Machine-learning estimates, not calculations

compound	method	remark	work of separation W<sub>sep</sub> [J m⁻²]
Ba<sub>3</sub>P<sub>14</sub> (010)/MgAl<sub>2</sub>Se<sub>4</sub> (0001) junction	ML-estimated r2SCAN+rVV10	-	0.2
Pnma SrRuO3(010) on Fd-3m SrPd2(100)	ML-estimated r2SCAN+rVV10	-	2.7
Pd<sub>5</sub>B<sub>2</sub> (100)/Sr<sub>2</sub>Ru<sub>3</sub>O<sub>10</sub> (100) junction	ML-estimated r2SCAN+rVV10	-	1.4
PtCoO<sub>2</sub> (0001)/Mo<sub>3</sub>Si (111) junction	ML-estimated r2SCAN+rVV10	-	5.9
TiRu (111)/PdAs<sub>2</sub> (111) junction	ML-estimated r2SCAN+rVV10	-	4.3
Re (10-10)/FeAl<sub>6</sub> (111) junction	ML-estimated r2SCAN+rVV10	-	4.1
YNi<sub>2</sub> (111)/hexagonal C (0001) junction	ML-estimated r2SCAN+rVV10	-	1.6
Fdd2 Au2O3(010) on Pnma GeSe(001)	ML-estimated r2SCAN+rVV10	-	1.7
PrOBr (001)/YNiSb (100) junction	ML-estimated r2SCAN+rVV10	-	0.5
Pm-3m VTc(100) on Pm-3m CuAu3(111)	ML-estimated r2SCAN+rVV10	-	3.6
film of Pb (001) on ZrC (001)	ML-estimated r2SCAN+rVV10	this method has passed no lab check, and failed one on pairs that react	1
TaNi<sub>3</sub> (001)/tetragonal PbTiO<sub>3</sub> (100) junction	ML-estimated r2SCAN+rVV10	this method failed a lab check: work of separation	1.9
NdGa<sub>2</sub> (0001)/Re (0001) junction	ML-estimated r2SCAN+rVV10	-	3.6
Co<sub>2</sub>FeAl (110)/Bi<sub>2</sub>O<sub>2</sub>Te (112) junction	ML-estimated r2SCAN+rVV10	this method failed a lab check: work of separation	1.5
Mg (0001)/WC (10-11) junction	ML-estimated r2SCAN+rVV10	-	2.6
Ti<sub>2</sub>Se (010)/orthorhombic BiVO<sub>4</sub> (001) junction	ML-estimated r2SCAN+rVV10	this method failed a lab check: work of separation	2.5